Approximate values from a learned model for possibly hypothetical materials (not first-principles results):

With ML-DFT (r2SCAN), we obtain for a single tin impurity atom in fcc vanadium a solution enthalpy referenced to the pure solute element of -0.48 eV.
Calculations on a dilute Zn solute in W in Im-3m with ML-DFT (r2SCAN) yield a solution enthalpy referenced to the pure solute element of 1.23 eV.
With ML-DFT (r2SCAN), we obtain for a dilute Ba solute in Mo in Im-3m a solution enthalpy referenced to the pure solute element of 6.23 eV.
Calculations on a single gold impurity atom in body-centered cubic niobium with ML-DFT (r2SCAN) yield a solution enthalpy referenced to the pure solute element of -0.66 eV.
Calculations on a single aluminum impurity atom in carbon in P63/mmc, no. 194 with ML-r2SCAN+rVV10 yield a solution enthalpy referenced to the pure solute element of 6.03 eV.
Calculations on a single titanium impurity atom in iron in Im-3m, no. 229 with ML-DFT (r2SCAN) yield a solution enthalpy referenced to the pure solute element of -0.58 eV.
Calculations on a single platinum impurity atom in tin in R-3m, no. 166 with ML-r2SCAN+rVV10 yield a solution enthalpy referenced to the pure solute element of -0.07 eV.
With ML-DFT (r2SCAN), we obtain for a single barium impurity atom in iridium in Fm-3m, no. 225 a solution enthalpy referenced to the pure solute element of 5.51 eV.
With ML-r2SCAN+rVV10, we obtain for a dilute Ag solute in Bi in R-3m a solution enthalpy referenced to the pure solute element of 1.09 eV.
With ML-DFT (r2SCAN), we obtain for a single manganese impurity atom in cobalt in P63/mmc, no. 194 a solution enthalpy referenced to the pure solute element of 0.21 eV.
Calculations on a dilute Cu solute in Ti in P6/mmm with ML-DFT (r2SCAN) yield a solution enthalpy referenced to the pure solute element of 0.43 eV.
With ML-DFT (r2SCAN), we obtain for a single ruthenium impurity atom in alpha-aluminum a solution enthalpy referenced to the pure solute element of -1.84 eV.
Calculations on a single hafnium impurity atom in gold in Fm-3m, no. 225 with ML-DFT (r2SCAN) yield a solution enthalpy referenced to the pure solute element of -1.80 eV.
Calculations on a dilute Sc solute in Hf in P6/mmm with ML-DFT (r2SCAN) yield a solution enthalpy referenced to the pure solute element of 0.03 eV.
Calculations on a dilute Sr solute in Mn in I-43m with ML-DFT (r2SCAN) yield a solution enthalpy referenced to the pure solute element of 2.50 eV.